According to ML-evGW0, lithium ditellurite (Li2Te2O5) [#4] has an estimated bandgap of 5.76 eV.
At the ML-HSE06 level, TaCs3O4 [#59] shows an estimated bandgap of 5.05 eV.
According to ML-r2SCAN with HSE06 band edges, Fe on Sc's site in Sc4In2O9 [P-3c1] (remark: further charges may be stable) has a (0/−) CTL above the VBM of 3.93 eV.
According to ML-r2SCAN, S2GeSi [#11] (remark: without LO-TO splitting) has an ω_max(Γ) of 489 cm^-1.
At the ML-r2SCAN level, Rh3Ir3ZnAlCa4 [#11] shows a Drude plasma energy ħΩ_p of 2.71 eV.
At the ML-r2SCAN+rVV10 with HSE06 band edges level, the hexagonal TaS2(0001)/hexagonal Si3N4(10-10) contact, lattice match 2 (remark: this method failed a lab check) shows a barrier height Φ_Bn of 4.48 eV.
According to an ML model of the study of adsorption in HSE06+D4 (starting from r2SCAN+rVV10's structures), a Ti3K4S14(130) slab [#15] has an adsorption energy ΔE_S calculated with HSE06+D4 of 0.19 eV.
According to ML-r2SCAN+rVV10, CH5P5O [Fdd2] has an electron effective mass m* of 1.68 m_0.